Properties predicted by machine learning (not simulated directly):

With ML-HSE06, we obtain for a N_Se center in La4Si2O7Se3 (I4_1/amd, No. 141) (remark: further charges may be stable) a (-/0) defect level above the top of the valence band of 0.57 eV.
Calculations on amorphous Co42Si39Nb19 oxynitride with 62% N with ML-r2SCAN+rVV10 (remark: a learned potential made the glass) yield an E_form of -1.39 eV atom⁻¹.
With ML-PBEsol, we obtain for Sc6RuPt5 (110) (Cmmm, No. 65) a workfunction of 3.56 eV.
With ML-r2SCAN, we obtain for PuTiO3Cl (C2/m) a hole effective mass of 37 mₑ.
With ML-r2SCAN, we obtain for CaIn2Sb2 (Cmcm, No. 63) a Drude plasma energy ħΩ_p of 3.56 eV.
With ML-r2SCAN, we obtain for Ba6LaAg6Pd9Rh2 (P63/mmc) an incompressibility of 71 GPa.
Calculations on AgNa2AsSe4 (I-42m) with ML-r2SCAN yield an estimated energy gap of 0.83 eV.
Calculations on MoSi2N4 monolayer/Fe(110) with ML-r2SCAN+rVV10 yield an unrelaxed work of adhesion of 0.44 J/m^2.
Calculations on Y6BiS5 (C2/m, No. 12) with ML-r2SCAN yield a shear modulus of elasticity of 48.3 GPa.
With ML-r2SCAN with HSE06 band edges, we obtain for a Cu_O center in ordered Hf0.125Zr0.875Mo2O8 (C2/m, No. 12) (at the defect's most favorable μ limit) (remark: further charges may be stable) a defect formation enthalpy with the Fermi energy at midgap of 1.43 eV.
With ML-r2SCAN+rVV10, we obtain for amorphous In2O3-Ga2O3-SnO2-ZnO (molar ratio 44.7:30.7:15.8:8.8) (remark: a learned potential made the glass) an E_form of -1.84 eV atom⁻¹.
With ML-r2SCAN, we obtain for Hf3Mn4AlN4 (I-4m2, No. 119) an incompressibility of 167 GPa.
Calculations on a H_i center in Li3PaSe4 (P2/c, No. 13) with an ML model of the study of a defect (r2SCAN, against HSE06's band edges) (remark: further charges may be stable) yield a defect formation enthalpy at mid-gap EF under the growth conditions most favourable to the defect of 1.35 eV.
With ML-r2SCAN+rVV10, we obtain for CeTeBr4 (I4/m, No. 87) a conduction-band effective mass of 24.1 mₑ.
Calculations on amorphous Al0.76B0.24O0.78N0.48 with ML-r2SCAN (remark: a learned potential made the glass) yield a static dielectric constant ε0 of 8.2.
With ML-HSE06 + SOC, we obtain for the interface of In0.625Ga0.375As0.1875P0.8125 with Al0.875Ga0.125As0.9375Sb0.0625 on Hg0.3125Cd0.6875S(110) (remark: this method failed a lab check) a barrier height for holes going from In0.625Ga0.375As0.1875P0.8125 to Al0.875Ga0.125As0.9375Sb0.0625 of -0.04 eV.
Calculations on La on Cu's site in LaMg2CuPI4O13 (P4/nmm) with ML-r2SCAN with HSE06 band edges (remark: further charges may be stable) yield a (0/+) defect level above the top of the valence band of 2.02 eV.
With an ML model of a dielectric-dependent hybrid + SOC, we obtain for the interface of β-Al1.5In0.25Ga0.25O3 with β-Al0.25In0.25Ga1.5O3 on β-AlIn0.25Ga0.75O3(001) (remark: this method failed a lab check) a barrier height for holes going from β-Al1.5In0.25Ga0.25O3 to β-Al0.25In0.25Ga1.5O3 of -0.31 eV.
Calculations on GeSe(100) (Pnma) covered by Au(110) (Fm-3m) with ML-r2SCAN+rVV10 (remark: this method failed a lab check) yield a separation work of 1.08 J/m^2.
Calculations on BeCoRhO4 (Pnma) with ML-r2SCAN+U yield a heat of formation of -1.65 eV atom⁻¹.
With ML-r2SCAN with HSE06 band edges, we obtain for Zr on Y's site in YOF (P21/c) (remark: further charges may be stable) a (0/+) defect level above the top of the valence band of 5.39 eV.
Calculations on Cd6Rh7Zn16 (P4_2/mbc, No. 135) with ML-r2SCAN yield a Drude plasma energy ħΩ_p of 4.08 eV.
Calculations on Ba3B2 (I4/mmm, No. 139) with ML-r2SCAN, from the Fermi surface yield an average Drude plasma frequency of 2.34 eV.
Calculations on Nd4Gd4PbO13 (P-1, No. 2) with ML-r2SCAN yield an electronic contribution to the dielectric constant of 4.42.
With ML-r2SCAN, we obtain for Co2Si5 (P63/mmc) a shear modulus of elasticity of 92 GPa.
Calculations on a Te_O center in Mn2FeMoO6 (P1, No. 1) (at the defect's most favorable μ limit) with ML-r2SCAN with HSE06 band edges (remark: further charges may be stable) yield a defect formation enthalpy with the Fermi energy at midgap of 3.16 eV.
Calculations on Ba2AlN2F (Pnma) with ML-HSE06 yield an electronic contribution to the dielectric constant of 4.68.
With ML-r2SCAN, we obtain for Tl3PaGe2S6 (C2/m, No. 12) a conduction-band effective mass of 9.8 mₑ.
With ML-r2SCAN, we obtain for Ti5Rh4Pd (P4/mmm, No. 123) an incompressibility of 193 GPa.
With ML-r2SCAN+rVV10 with HSE06 band edges, we obtain for a Ru(0001) coating on rock salt-type MgO(001) an electron injection barrier of 3.77 eV.
With ML-r2SCAN with HSE06 band edges, we obtain for a Si_B center in lithium orthothioborate (Pnma, No. 62) (remark: further charges may be stable) a (-/0) defect level above the top of the valence band of 2.81 eV.
Calculations on Li2BiCl4 (C2/c) with ML-r2SCAN+U yield a conduction-band effective mass of 2.21 mₑ.